compound & symmetry & theory & estimated E$_{g}$ (with SOC) [eV] \\
\hline
orthorhombic Ga$_{4}$HfAg & Immm, orthorhombic & ML-r²SCAN & 0.0 \\
Sc3Mn2Si3 & Cmcm & ML-r²SCAN & 0.0 \\
EuSc2Te4 & P2/m & ML-r2SCAN+rVV10 & 0.0 \\
rhombohedral ReWScSr$_{4}$O$_{12}$ & R3m, rhombohedral & ML-r²SCAN & 2.0 \\
cubic TlRuV$_{6}$ & Pm$\bar{3}$, cubic & ML-r²SCAN & 0.0 \\
cubic Sr$_{15}$BaGe$_{16}$O$_{48}$ & Fm$\bar{3}$m, cubic & ML-r2SCANh & 1.8 \\
monoclinic Rh$_{2}$K$_{2}$GeSe$_{6}$ & C2/m, monoclinic & ML-HSE & 1.9 \\
CeRhAuSi & Cmcm & ML-r²SCAN & 0.0 \\